Surrogate-model predictions for known or invented materials (not calculations):

When Co (0001) on an YAlO₃ (010) substrate is calculated with ML-r2SCAN+rVV10 with HSE06 band edges, the n-type Schottky barrier is 3.97 eV.
We ran ML-r2SCAN+rVV10 with HSE06 band edges on Cd (0001) on a polar orthorhombic hafnia-type HfO₂ (100) substrate and found that its n-type Schottky barrier is 1.40 eV.
We ran ML-r2SCAN+rVV10 with HSE06 band edges on CoAl (110) on an α-cristobalite-type SiO₂ (101) substrate and found that its n-type Schottky barrier is 3.92 eV.
We ran ML-r2SCAN+rVV10 with HSE06 band edges on Zn (0001) on a polar orthorhombic hafnia-type HfO₂ (210) substrate and found that its n-type Schottky barrier is 2.35 eV.